Estimates, from a fitted model

# ML-estimated highest phonon frequency [cm⁻¹]; ML-estimated total thermal conductivity [W/(cm K)]; ML-estimated point of fusion [K]; ML-estimated Debye temperature [K]; ML-estimated compression modulus [GPa]
GdCuSb₂ 184, 0.185, 1403, 210, 72
Te₁₆Pd₃W₄ 241, 0.0458, 1065, 151, 36.9
K₃V₂I₉ 241, 0.0054, 741, 113, 12.5
NiS1.9Te0.1 437, 0.0379, 1179, 393, 82
AgBi₅Se₃I₁₀ 168, 0.00305, 721, 121, 19.2
SrYBi 152, 0.0235, 1861, 202, 42.7
Sr₂CuWS₆ 456, 0.0086, 1316, 245, 51
P1.2As0.8Se3 445, 0.0151, 629, 173, 17.1
BaGe₃B₂O₁₀ 1155, 0.0254, 1451, 471, 93
SnTe₀.₉₇Cl₀.₀₃ 49.1, 0.0300, 1014, 199, 37.4
LaN₅C₃ 2204, 0.0472, 1145, 377, 64
Pnma DyScS₃ 359, 0.0153, 1750, 325, 83
Li4ZnAs14 378, 0.0234, 829, 276, 38.0
LiI0.2Cl0.8 234, 0.0140, 803, 313, 28.4
CsYS₂ 281, 0.0226, 1880, 268, 46.1
P2₁/c La₂MnNiO₆Ca₀.₀₆Pb₀.₀₄ 657, 0.0287, 1900, 412, 156
AsVO₄ 954, 0.0331, 1184, 436, 59
K3LiW2O8 964, 0.0142, 1069, 242, 29.0
Rb₂NaGa₀.₉₉Cr₀.₀₁F₆ 527, 0.0212, 1222, 348, 46.8
I4₁/a CsBiF₄ 437, 0.0064, 882, 182, 28.3
F₂ 1108, 0.0233, 78.0, 157, 4.01
LiHgP 306, 0.0256, 912, 244, 56
Cs4Tl3AsSe5 227, 0.00360, 851, 108, 15.5
K₅CdHgSb₃ 196, 0.0063, 882, 153, 18.0
Y₃B₂P₄ 719, 0.140, 1901, 452, 104
Ca2Al2B4S11 854, 0.0212, 1111, 361, 46.9
ScPtAs 243, 0.0413, 1771, 288, 146
Mg₃Si 305, 0.243, 1020, 444, 50.0
K2Al3 362, 0.050, 872, 300, 28.5
P-3m1 Sr₃CaTa₂O₉ 857, 0.0237, 2431, 425, 126
KEr(TeO4)2 816, 0.0287, 1467, 339, 81
NbSi 459, 0.288, 2428, 528, 196